This document contains no calculations or measurements, only machine-learned estimates of what each named method would give. Some random noise has been added.

The table lists the ML-HSE06 binding energy (cost of moving the two defects far apart, all species neutral) for the Cu interstitial captured by the Ge vacancy in SiGe (F-43m) as 2.95 eV.
Within the ML-HSE06 approximation, the neutral complex binding energy for the 1NN complex of a single Al interstitial with interstitial Pt in wurtzite GaN takes the value 1.47 eV.
Estimated incremental interstitial binding energy for the defect in Ge (Fd-3m) made by adding an extra vanadium atom between lattice sites to a vacant site bordered by three Sb in substitutional positions (remark: all defects neutral) (ML-HSE06): 2.1 eV.
The ML-r2SCAN+rVV10 number for the relaxed work of separation (cost per unit area of detaching the film, with the impurity on the more favourable face) of the interface between Cu(111) and trigonal boria-type B2O3(01-11) containing N impurities at 6.4e14 cm⁻² (remark: this method failed a lab check: a work of adhesion's change between two substrates) is 0.53 J/m².
For substitutional S at the plane of contact between WNi4 (relaxed from COD 1523560) and Si(110) (remark: an idealized interface), ML-r2SCAN gives the segregation energy (minimum dopant energy over interface sites minus its energy within the semiconductor) as -2.5 eV.
Based on ML-r2SCAN, the work of separation for an overlayer of Tl(0001) on TaSi2(10-11) (C40 structure) with B at 0.86 monolayer coverage at the buried interface (remark: not checked against measurements) is estimated at about 1.0 J/m2.
Next is the Nb(110)/TiN(110) (rock salt structure) interface with N at 9.1 atoms per nm² (remark: this method has passed no lab check, and failed one on pairs that react), where ML-r2SCAN+rVV10 puts the relaxed work of adhesion at about 2.0 J/m2.
Modelling one S atom in place of a host Si atom at the buried interface of Re-covered Si(111) (remark: an idealized interface) with ML-r2SCAN, one finds that the solute segregation energy (energy with the dopant at its preferred interface site less that with it in the semiconductor) is -1.77 eV.
Modelling the Ru(0001)/MgGa2O4(001) (spinel structure) stack with 4.3 atoms of H per square nanometre between the layers (remark: this method failed a lab check: a work of adhesion's change between two substrates) with ML-r2SCAN+rVV10, one finds that the relaxed separation work is 1.10 J/m².
